1. Pb (111)/Li-terminated γ-LiAlO2-type LiAlO2 (101) stack: ML-r²SCAN+rVV10 with HSE06 band edges n-type Schottky barrier 2.8 eV
2. trigonal Ga2SiSn3TeS2 (P-3m1): ML-r²SCAN+D4 estimated Eg 0.0 eV
3. BiIr3S6 (P-31c), neutral S vacancy, S-rich: ML-r2SCAN formation energy 2.4 eV
4. C14H9BiN2O10 (P-1): ML-r²SCAN+rVV10 CBM effective mass 6 m₀
5. triclinic La8W7SnO24 (P-1): ML-r2SCAN bulk elastic modulus 164 GPa
6. a-Sn10As13S77 (at.%): ML-r²SCAN+rVV10 (remark: a learned potential made the glass) tensile modulus 14 GPa
7. VNi2/H-terminated diamond (110) Schottky junction: ML-r²SCAN with HSE06 band edges (remark: this method failed a lab check) n-type Schottky barrier 4.8 eV
8. bilayer GeAsS: ML-r²SCAN+rVV10 (remark: this method failed a lab check) interfacial work of separation 0.26 J/m^2
9. Co2Al9 (001) on top of Ni2In3 (10-10): ML-r²SCAN+rVV10 (remark: this method failed a lab check) separation work 2.8 J/m^2
10. hexagonal Be5Si4B6 (P6/mmm): ML-r²SCAN+rVV10 bulk elastic modulus 156 GPa
11. a-(Al2O3)0.353(La2O3)0.328(BaO)0.319: ML-r²SCAN+rVV10 (remark: a learned potential made the glass) E_form -3.4 eV per atom
12. orthorhombic Hf2ZrN4 (Cmcm): ML-r2SCAN high-frequency relative permittivity 11
13. triclinic Fe2(N2O4)(HPO4)2·2H2O (P-1): ML-r²SCAN+U+rVV10 mh 8 m₀
14. Na3BiF6 (Pmn21): ML-r²SCAN+rVV10 bulk elastic modulus 46 GPa
15. Zr4W2Ga3C3 (C2/c), (100) surface: ML-r2SCAN E_surf 2.1 J/m^2
16. Ca5Ge3/ZnO (000-1) Schottky junction: ML-r²SCAN with HSE06 band edges (remark: this method failed a lab check) n-type Schottky barrier 0.1 eV
17. Sr2CaYAl12 (P4/mmm): ML-r2SCAN unscreened plasma frequency 4.8 eV
18. monoclinic Ta4BeAl4CdO18 (Cc), evaluated at temperature T = 300 K: ML-r2SCAN lattice thermal conductivity κ_pure of isotopically pure material 5 W/m-K
19. RbSb(SO4)F2 (Pna21): ML-r2SCAN (remark: without LO-TO splitting) highest Γ-point phonon frequency 1194 cm-1
20. tetragonal TiV2Ni (P4/mmm): ML-r2SCAN unscreened plasma frequency 3.5 eV
21. Pm-3m PrMg(100) on Im-3m K(110), fit 2: ML-r²SCAN+rVV10 (remark: this method failed a lab check) separation work 0.6 J/m^2
22. orthorhombic SrPtAu (Cmcm): ML-PBEsol bulk elastic modulus 91 GPa
23. Pd/Al0.9375Ga0.0625As0.5P0.375Sb0.125 on GaAs(001): ML-HSE06 with spin–orbit coupling (remark: this method failed a lab check) valence band lineup (first layer measured from the second layer) -0.1 eV
24. monoclinic Na3GdPd3Rh2O9 (C2/m): ML-r2SCAN (remark: without LO-TO splitting) highest Γ-point phonon frequency 618 cm-1